Rough figures, taken from calculations and perturbed at random.

Going by approximate HSE, the energy relative to the main interface site (in place of Si, in the second atomic layer of Si) for S incorporated on Ge or Si sites at the boundary between the Ge layer and the underlying Si(111) (1.95×10¹⁴ per cm²) should be 0.0 eV.
The hole barrier that approximate r²SCAN with HSE06 band edges assigns to AlP(001) contacted by YIr (remark: this method failed its lab check) is 1.57 eV.
Density functional theory with approximate r²SCAN+rVV10 with HSE06 band edges puts the electron barrier from the lower sheet into the upper for a bilayer with MgAl₂S₄ on top of Sb₂Te₃ at about 1.49 eV.
If you need the metastable transition level below conduction band (-3/-4) for a vacancy–carbon defect pair (V(Si)–C(Si)) in β-Si₃N₄ (P6₃/m) (remark: C_Si–v_Si(-4) may not be converged; C_Si–v_Si can rearrange into a lower defect), approximate HSE gives 2.01 eV.
Next is N on C's site next to Si on C's site in C (Fd-3m), where approximate HSE puts the transition level below conduction band (0/-1) at 0.70 eV.
